TlYS2 (space group R-3m) by ML-DD-RSH-CAM with spin-orbit coupling → estimated band-gap energy 2.24 eV
Ta6In5W3I3O36 (space group C2/m, No. 12) by ML-DFT-r2SCAN → formation enthalpy -2.17 eV atom⁻¹
yttrium rhodium germanide (Y2Rh3Ge) (space group R-3m, No. 166), (10-11) surface plane by an ML model of the study of adsorption in HSE06+D4 (starting from r2SCAN's structures) → HSE06+D4 adsorption energy of nitrogen -0.97 eV
solid solution of molybdenum in cobalt at a temperature of 400 K by ML-DFT-r2SCAN → Gibbs energy of GB segregation -0.28 eV